Learned estimates of DFT results for known or invented materials (not first-principles results)

[ML-r²SCAN] Ca₂Ag₂GaV₃O₁₂ in No. 9: shear modulus = 29 GPa
[ML-r²SCAN] SrMnNi₂Ga₂ in No. 164: shear modulus = 44 GPa
[ML-r2SCAN+rVV10] Sr₆Ga₂As₂Te₅ in No. 160: shear modulus = 25 GPa
[ML-r²SCAN] Zn₁₂Cd₄Co₂₁As₂₄Se₇ in No. 82: shear modulus = 41 GPa
[ML-r²SCAN] ScHfB₂₄ in No. 166: shear modulus = 208 GPa
[ML-r²SCAN] CeTaGe9RhPb2 in P-6m2: shear modulus = 40 GPa
[ML-r2SCAN+rVV10] Sc5BiSb4 in Immm: shear modulus = 41 GPa
[ML-r²SCAN] GdMn₁₂ in No. 44: shear modulus = 61 GPa
[ML-r2SCAN+rVV10] LiCdGaS₃ in No. 9: shear modulus = 21 GPa
[ML-r2SCAN+rVV10] AlCoO₂(OLi)₂ in No. 7: shear modulus = 47 GPa
[ML-r²SCAN] HfPd₉Ag₂ in No. 123: shear modulus = 50 GPa
[ML-r²SCAN] LiCa6Y5Sc5Ag in R3: shear modulus = 16 GPa